Estimates from a network trained on simulations for real and hypothetical materials (not first-principles results):

formula & symmetry & system & method & remark & result \\
\hline
KNaO2 & P-62m, No. 189 & - & an ML model of an optimally tuned hybrid with spin-orbit coupling & - & predicted band gap 6.19 eV \\
BaMoO3 (100) [Pm-3m] deposited on CeO2 (111) [Fm-3m] & - & - & ML-r²SCAN+rVV10 with HSE06 band edges & this method failed a lab check & electron barrier 0.79 eV \\
BaPRbS4(011) & Pnma, No. 62 & from the bulk band edges & ML-r²SCAN+rVV10 & - & ionization potential 4.80 eV \\
N34H26 & P-1 & - & ML-r²SCAN+rVV10 & - & mean electron effective mass 10.6 electron masses \\